Properties predicted by machine learning for possibly hypothetical materials (not first-principles results):

IrCa3ZnO6 (C2) by ML-r²SCAN -> Poisson's ratio ν 0.340
SrMg6Pd2 (P4/mmm) by ML-r²SCAN -> dielectric loss factor ε″ at 633 nm wavelength 9.8
Li2SiSe3 (Cmc2_1) by ML-r²SCAN+rVV10 shifted to the HSE06 gap -> threshold energy for direct absorption of 1 per micrometer 3.65 eV
Ca2Pd3CuGe4 (P-4m2) by ML-r²SCAN -> average imaginary part of the interband relative permittivity (800–2500 nm) 36.5
Cu2Sc6O (C2/m) by ML-r²SCAN -> atomization energy per atom 4.67 eV atom⁻¹
Ru6Ta2C (Fm-3m) by ML-r²SCAN -> percentage of solar radiation absorbed by an opaque slab 41.8 %
InLiCs2P2 (Ibam) by ML-r²SCAN and r²SCAN+rVV10 -> n 2.53
MgCaK2P2 (Ibam) by ML-r²SCAN+rVV10 and r²SCAN -> Eb (hole polaron) 95 meV
C18H12FeIN6S2 (P-1) by ML-r²SCAN+rVV10 -> estimated hydrostatic deformation potential of the lowest direct gap (dE/d ln V) -0.01 eV
HfK2Te3O12 (R-3m) by ML-r²SCAN shifted to the HSE06 gap -> ordinary-ray index of refraction at a wavelength of 589 nm 1.81
AlMg2AgS4 (Pm) by ML-r²SCAN+rVV10 -> Young's modulus (Y) 51 GPa
CuLu3O6 (P-1), calculated at 300 K by ML-r²SCAN -> 100 × τ_4ph⁻¹/τ_total⁻¹ for heat-carrying modes 7.6
Fm-3m Pt(100) on Fm-3m KF(100) by ML-r²SCAN+rVV10 -> potential step due to the interface dipole 2.22 eV
Mn2AgPt2 (P4/mbm) by ML-r²SCAN -> lowest plasma frequency ωp 3.54 eV
SnInGeF6 (P1) by ML-r²SCAN+U+rVV10 -> vib. free energy (100 K) 32.5 meV atom⁻¹
Mn10Si4IrPd4Au (R3) by ML-r²SCAN -> ε2^inter(3 eV) 15.1